Neural-network predictions (not calculations).

At the ML-r²SCAN level, intermetallic AlAg2Ga8 (C2/m, no. 12) shows a reflectivity at the dip of 72.0 %.

According to ML-r²SCAN, intermetallic Mg5InGa2 (Imm2, no. 44) has a reflectivity at the dip of 77.1 %.

According to ML-r²SCAN, intermetallic Ba2Ag3In4Al (P-4m2, no. 115) has a reflectivity at the dip of 45.3 %.

According to ML-r²SCAN, intermetallic HfThCa (I4mm, no. 107) has a reflectivity at the dip of 56.3 %.

At the ML-r²SCAN level, intermetallic Sc5ZrRh6 (Cmmm, no. 65) shows a reflectivity at the dip of 29.7 %.

At the ML-r2SCAN+rVV10 level, intermetallic Au3SnAc2 (Cmcm, no. 63) shows a reflectivity at the dip of 43.4 %.

According to ML-r2SCAN+rVV10, Y5PtRu4 (I4/mmm) has a reflectivity at the dip of 35.9 %.

According to ML-r²SCAN, La3CSe2 (P-3m1, no. 164) has a reflectivity at the dip of 20.7 %.

At the ML-r²SCAN level, intermetallic La2PtIn8 (P4/mmm, no. 123) shows a reflectivity at the dip of 61.8 %.

According to ML-r²SCAN, intermetallic Ba2AgIrSn4 (Amm2, no. 38) has a reflectivity at the dip of 39.1 %.

At the ML-r²SCAN level, HfSc2Mn5InNi6 (R3) shows a reflectivity at the dip of 46.6 %.

According to ML-r²SCAN, intermetallic WMoAl (Fddd, no. 70) has a reflectivity at the dip of 50.0 %.

At the ML-r²SCAN level, intermetallic ZrMgCo2 (P4/mmm, no. 123) shows a reflectivity at the dip of 47.8 %.

According to ML-r²SCAN, the lanthanum scandium copper arsenide LaScCu2As4 (P4mm, no. 99) has a reflectivity at the dip of 43.8 %.

At the ML-r²SCAN level, CaHf2MgPt2 (P-3m1) shows a reflectivity at the dip of 36.4 %.

According to ML-r²SCAN, Pu2B3H (P-6m2, no. 187) has a reflectivity at the dip of 42.6 %.